Estimates for ideal, clean interfaces

surrogate r2SCAN+rVV10 run on tetragonal Mo5Si3(110) with an α-Pt2Si(112) overlayer finished: work of separation = 3.46 J/m²